Rough figures, taken from calculations and perturbed at random

Si (Fd-3m), O migration by the vacancy mechanism, diamond-cubic, on Si's site, paired with a vacancy of Si, charge -1, unpaired electrons: 1 by approximate r²SCAN (remark: The program warned of excitonic_instability at the lowest form or on the highest hop, so an electronic state may not be the lowest; In HSE06 the form with 3 unpaired electrons is 0.09 eV lower, and its own barrier is 2.28 eV) → 3D migration barrier 2.29 eV
gallium(III) antimonide (F-43m), diffusion of interstitial aluminum, zinc-blende, singly positive by approximate r²SCAN → 3D migration barrier 1.27 eV
zinc monoxide (P63mc), migration of the F_O–V_O pair, wurtzite, singly positive by approximate r²SCAN → migration barrier in the (0 0 1) plane 2.11 eV
yttrium aluminium garnet (Ia-3d), diffusion of interstitial gold, garnet, singly negative by approximate r²SCAN (remark: r2SCAN's barrier changed by +0.37 eV from the smaller supercell to the larger, so it may not be converged in the cell's size; In r2SCAN a form with the displaced host atom further from the guest, or the host further rearranged, lies up to 0.9 eV below the lowest compact form) → 3D migration barrier 0.93 eV
zirconium(IV) oxide (P21/c), diffusion of interstitial zinc, monoclinic, doubly positive by approximate HSE06 → migration barrier in the (1 0 0) plane 1.98 eV
zinc telluride (F-43m), diffusion of interstitial carbon, zinc-blende, net charge 0 by approximate HSE06 → 3D migration barrier 1.15 eV
boron nitride (F-43m), diffusion of interstitial chromium, zinc-blende, doubly positive, unpaired electrons: 2 by approximate r²SCAN → 3D migration barrier 2.16 eV